Surrogate-model predictions

estimated HSE06 run on CaF2 (Fm-3m), Ni_Ca bound to a nearest-neighbour Ca vacancy [0], fluorite-type finished: long-range migration barrier = 2.28 eV
ML-r2SCAN run on rhombohedral LaAlO3, Ge_int, q = +4 finished: migration barrier = 2.16 eV
ML-predicted r2SCAN run on bixbyite Y2O3, vacancy-assisted Si on O sites (with V_O) carrying total charge +2 finished: migration barrier = 2.13 eV
surrogate HSE06 run on tetragonal ZrO2, -5 state of Ga_Zr with a neighbouring V_Zr finished: long-range migration barrier = 2.64 eV
surrogate HSE06 run on InP (F-43m), Cd_In–V_In pair [-4], zinc-blende finished: hopping barrier for long-range diffusion = 1.84 eV
estimated r2SCAN run on Sc2O3, C substituting O and migrating via a O vacancy with charge 0, bixbyite finished: migration barrier = 2.05 eV
estimated r2SCAN run on SiC, mobile interstitial Ta [+2], 3C finished: migration barrier = 1.88 eV
ML-r2SCAN run on ZnO (P63mc), -1 state of La on Zn moving with a neighbouring V_Zn, wurtzite finished: kinetic barrier to long-range diffusion = 1.57 eV
ML-estimated r2SCAN run on bixbyite In2O3, Fe(In) diffusing via V(In) in charge state -2 finished: migration energy = 2.1 eV
ML-estimated r2SCAN run on Si3N4, B_i^+3, β-phase finished: migration barrier = 0.59 eV
ML-r2SCAN run on AlN, Sb on interstitial sites carrying total charge +1, wurtzite finished: activation energy for migration = 1.33 eV
surrogate r2SCAN run on Al2O3 (R-3c), 0 state of Mn_int, corundum finished: rate-limiting migration barrier = 2.36 eV
ML-r2SCAN run on GaP (F-43m), Au migration by the interstitial mechanism, zinc-blende, charge +1 finished: long-range migration barrier = 0.52 eV
ML-r2SCAN run on HfO2 (P21/c), nitrogen hopping via vacancies, monoclinic, on O's site, paired with a vacancy of O, charge -1 finished: diffusion barrier = 3.07 eV
ML-estimated HSE06 run on Hf0.5Zr0.5O2 in hafnia's polar orthorhombic form, with Hf and Zr in alternate (001) planes, Cu_int(+2) finished: diffusion barrier = 1.83 eV
surrogate r2SCAN run on CdTe (F-43m), Sb interstitial in the +3 charge state, zinc-blende finished: activation energy for migration = 1.02 eV
estimated r2SCAN run on Y3Al5O12 (Ia-3d), Cl_O–V_O complex with charge +1, garnet finished: long-range migration barrier = 3.61 eV
ML-r2SCAN run on zinc-blende GaSb, +1 state of La atom at an interstitial site finished: activation energy for migration = 1.39 eV
ML-predicted r2SCAN run on zinc-blende ZnTe, interstitial Cr atom in charge state +3 finished: migration barrier = 1.15 eV
ML-r2SCAN run on Ga2O3 (C2/m), Cu hopping via vacancies, β-phase, on Ga's site, paired with a vacancy of Ga, charge -4 finished: diffusion barrier = 1.81 eV
surrogate HSE06 run on bulk hexagonal BN, +1 state of Pd(i) finished: kinetic barrier to long-range diffusion = 0.3 eV
ML-predicted r2SCAN run on zinc-blende ZnSe, Br atom at an interstitial site carrying total charge -1 finished: hopping barrier for long-range diffusion = 0.78 eV
ML-predicted r2SCAN run on wurtzite GaN, +3 state of diffusing Nb interstitials finished: rate-limiting migration barrier = 1.67 eV
estimated HSE06 run on In0.5Ga0.5As, with In and Ga in alternate (001) planes (the real alloy is mostly random), +1 state of Li atom at an interstitial site finished: migration energy = 0.47 eV